Approximate values from a learned model for real and hypothetical materials:

an ML model of the study of a defect (r2SCAN, against HSE06's band edges) run on Y2O2(O2) [C2/m, no. 12], platinum interstitial (Pt(i)) (remark: further charges may be stable) finished: ΔE_f of the defect at midgap under optimal growth conditions for its formation = 4.79 eV
ML-r2SCAN with HSE06 band edges run on Mg4Be3GaSi7As15 [P63, no. 173], arsenic vacancy defect (v(As)), at the allowed chemical potentials that minimize its formation energy (remark: further charges may be stable) finished: formation energy ΔE_f with the Fermi level at the center of the bandgap = 2.32 eV
ML-r2SCAN with HSE06 band edges run on Cs2NiPu3O12 [R-3m], Cs on Ni's site, in the growth that favours it most (remark: further charges may be stable) finished: formation energy ΔE_f with the Fermi level at the center of the bandgap = 3.65 eV
an ML model of the study of a defect (r2SCAN, against HSE06's band edges) run on kesterite-type Cu2MgSnSe4, chlorine interstitial (Cl(i)) (remark: further charges may be stable) finished: ΔE_f of the defect at midgap under optimal growth conditions for its formation = 2.63 eV
ML-r2SCAN+rVV10 with HSE06 band edges run on MgCdTeSe [R3m, no. 160], cobalt incorporated on the magnesium sublattice (Co(Mg)), at the allowed chemical potentials that minimize its formation energy (remark: further charges may be stable) finished: formation energy ΔE_f with the Fermi level at the center of the bandgap = 0.45 eV
ML-r2SCAN with HSE06 band edges run on Al2S3 [I41/amd, no. 141], bromine interstitial (Br(i)), at the allowed chemical potentials that minimize its formation energy (remark: further charges may be stable) finished: formation energy ΔE_f with the Fermi level at the center of the bandgap = 3.37 eV
ML-r2SCAN+rVV10 with HSE06 band edges run on MgTe [Fm-3m, no. 225], magnesium on the tellurium site (Mg(Te)), at the allowed chemical potentials that minimize its formation energy (remark: further charges may be stable) finished: formation energy ΔE_f with the Fermi level at the center of the bandgap = 1.30 eV
ML-r2SCAN+rVV10 with HSE06 band edges run on Hg2GeSe4 [P21/m], Hg vacancy, in the growth that favours it most (remark: further charges may be stable) finished: formation energy ΔE_f with the Fermi level at the center of the bandgap = 0.98 eV
ML-r2SCAN with HSE06 band edges run on AgCuAl2O4 [P-6m2, no. 187], hydrogen interstitial (H(i)), at the allowed chemical potentials that minimize its formation energy (remark: further charges may be stable) finished: formation energy ΔE_f with the Fermi level at the center of the bandgap = 2.00 eV
ML-r2SCAN+rVV10 with HSE06 band edges run on CsScS2 [R-3m, no. 166], platinum incorporated on the sulfur sublattice (Pt(S)), at the allowed chemical potentials that minimize its formation energy (remark: further charges may be stable) finished: formation energy ΔE_f with the Fermi level at the center of the bandgap = 2.02 eV
ML-r2SCAN with HSE06 band edges run on Ac2HoTaGeO9 [P-1, no. 2], oxygen vacancy defect (v(O)), at the allowed chemical potentials that minimize its formation energy (remark: further charges may be stable) finished: formation energy ΔE_f with the Fermi level at the center of the bandgap = 1.16 eV
ML-r2SCAN with HSE06 band edges run on CdS [F-43m], F on S's site, in the growth that favours it most (remark: further charges may be stable) finished: formation energy ΔE_f with the Fermi level at the center of the bandgap = 0.42 eV
ML-r2SCAN with HSE06 band edges run on enargite-type Cu3PS4, aluminum incorporated on the sulfur sublattice (Al(S)), at the allowed chemical potentials that minimize its formation energy (remark: further charges may be stable) finished: formation energy ΔE_f with the Fermi level at the center of the bandgap = 3.95 eV
an ML model of the study of a defect (r2SCAN, against HSE06's band edges) run on Zn2SnO4 [Imma, no. 74], hydrogen interstitial (H(i)) (remark: further charges may be stable) finished: ΔE_f of the defect at midgap under optimal growth conditions for its formation = 0.00 eV
an ML model of the study of a defect (r2SCAN, against HSE06's band edges) run on SrGeO3 [Pnma, no. 62], hydrogen interstitial (H(i)) (remark: further charges may be stable) finished: ΔE_f of the defect at midgap under optimal growth conditions for its formation = 0.33 eV
ML-r2SCAN+rVV10 with HSE06 band edges run on CsErCdTe3 [Cmcm], Fe on Er's site, in the growth that favours it most (remark: further charges may be stable) finished: formation energy ΔE_f with the Fermi level at the center of the bandgap = 0.77 eV
an ML model of the study of a defect (r2SCAN+rVV10, against HSE06's band edges) run on Bi2Te3 [C2/m, no. 12], phosphorus interstitial (P(i)) (remark: further charges may be stable) finished: ΔE_f of the defect at midgap under optimal growth conditions for its formation = 1.45 eV
ML-r2SCAN+rVV10 with HSE06 band edges run on Be4TeS3 [Pmn21, no. 31], fluorine incorporated on the sulfur sublattice (F(S)), at the allowed chemical potentials that minimize its formation energy (remark: further charges may be stable) finished: formation energy ΔE_f with the Fermi level at the center of the bandgap = 1.80 eV
ML-r2SCAN with HSE06 band edges run on CaGe2O5 [Cmce, no. 64], oxygen interstitial (O(i)), at the allowed chemical potentials that minimize its formation energy (remark: further charges may be stable) finished: formation energy ΔE_f with the Fermi level at the center of the bandgap = 2.99 eV
an ML model of the study of a defect (r2SCAN, against HSE06's band edges) run on LiP [P21/c, no. 14], silver interstitial (Ag(i)) (remark: further charges may be stable) finished: ΔE_f of the defect at midgap under optimal growth conditions for its formation = 1.78 eV
ML-r2SCAN with HSE06 band edges run on MgSO4 [Cmcm], interstitial Se, in the growth that favours it most (remark: further charges may be stable) finished: formation energy ΔE_f with the Fermi level at the center of the bandgap = 5.20 eV
an ML model of the study of a defect (r2SCAN, against HSE06's band edges, with one trapped carrier's self-interaction removed) run on SbSAt [Pnma], Li on At's site (remark: further charges may be stable) finished: ΔE_f of the defect at midgap under optimal growth conditions for its formation = 1.08 eV
ML-r2SCAN with HSE06 band edges run on MgZrO3 [C2/c, no. 15], magnesium vacancy defect (v(Mg)), at the allowed chemical potentials that minimize its formation energy (remark: further charges may be stable) finished: formation energy ΔE_f with the Fermi level at the center of the bandgap = 1.60 eV
ML-r2SCAN with HSE06 band edges run on monoclinic LaVO4, platinum incorporated on the vanadium sublattice (Pt(V)), at the allowed chemical potentials that minimize its formation energy (remark: further charges may be stable) finished: formation energy ΔE_f with the Fermi level at the center of the bandgap = 2.17 eV
ML-r2SCAN with HSE06 band edges run on CaSc2TiO6 [R3, no. 146], zirconium incorporated on the scandium sublattice (Zr(Sc)), at the allowed chemical potentials that minimize its formation energy (remark: further charges may be stable) finished: formation energy ΔE_f with the Fermi level at the center of the bandgap = -1.38 eV
ML-r2SCAN with HSE06 band edges run on Ca3Al2P4 [P21/c, no. 14], manganese incorporated on the phosphorus sublattice (Mn(P)), at the allowed chemical potentials that minimize its formation energy (remark: further charges may be stable) finished: formation energy ΔE_f with the Fermi level at the center of the bandgap = 1.58 eV
an ML model of the study of a defect (r2SCAN, against HSE06's band edges) run on MgGeO3 [R-3, no. 148], hydrogen interstitial (H(i)) (remark: further charges may be stable) finished: ΔE_f of the defect at midgap under optimal growth conditions for its formation = 0.83 eV
ML-r2SCAN+rVV10 with HSE06 band edges run on Sr4Te3S [P2/c, no. 13], strontium vacancy defect (v(Sr)), at the allowed chemical potentials that minimize its formation energy (remark: further charges may be stable) finished: formation energy ΔE_f with the Fermi level at the center of the bandgap = 1.16 eV
ML-r2SCAN with HSE06 band edges run on Bi3Al5O12 [Ia-3d, no. 230], silicon incorporated on the aluminum sublattice (Si(Al)), at the allowed chemical potentials that minimize its formation energy (remark: further charges may be stable) finished: formation energy ΔE_f with the Fermi level at the center of the bandgap = 0.99 eV
ML-r2SCAN with HSE06 band edges run on SiC [R-3, no. 148], antimony incorporated on the silicon sublattice (Sb(Si)), at the allowed chemical potentials that minimize its formation energy (remark: further charges may be stable) finished: formation energy ΔE_f with the Fermi level at the center of the bandgap = 2.68 eV
an ML model of the study of a defect (r2SCAN, against HSE06's band edges, with one trapped carrier's self-interaction removed) run on Cd2ZnS3 [Imm2, no. 44], indium incorporated on the cadmium sublattice (In(Cd)) (remark: further charges may be stable) finished: ΔE_f of the defect at midgap under optimal growth conditions for its formation = -0.48 eV